Surrogate-model predictions for possibly hypothetical materials

ML-r²SCAN+rVV10 run on Cs3Mn2SnSe9 (space group P-1), (001) surface finished: ionization potential (IP) = 4.20 eV
ML-r²SCAN+rVV10 run on TaIr₃(100)/LaCuOS(001) stack (remark: this method failed a lab check) finished: interface separation energy = 2.83 J m-2
ML-r²SCAN run on CaLa2GeO6 (space group P21) finished: average lattice thermal conductivity κL at 300 K without isotope scattering (Boltzmann transport equation, r2SCAN) = 2.33 W/(m K)
ML-r²SCAN run on Sc₆Sn₂Ge₃Te (space group C2/m) finished: plasma frequency = 2.58 eV
ML-r²SCAN run on Ni₇O₆S (space group P6₃) finished: B0 = 177 GPa
ML-r²SCAN+rVV10 run on HfO(CO₃) (space group Pbca) finished: hole effective mass = 3.19 m0
ML-HSE06 run on Cs₈KRb₃YAs₅ (space group Ibam) finished: estimated band gap = 0.99 eV
ML-r²SCAN with HSE06 band edges run on TaB₂/4H-SiC(0001) (remark: this method failed a lab check) finished: n-type Schottky barrier = 0.29 eV